- Cs2TeOF4 (Cmcm): ML-hybrid DFT (HSE06) electronic contribution to the dielectric constant 2.37
- Ba2DyNbO6 (P21/c, monoclinic): ML-DFT (r2SCAN) electronic contribution to the dielectric constant 4.48
- KAlH4 (I41/a, tetragonal): ML-DFT (r2SCAN) electronic contribution to the dielectric constant 2.67
- N2O5 (P21/m, monoclinic): ML-DFT (r2SCAN) high-frequency dielectric constant ε_∞ (r2SCAN) 2.63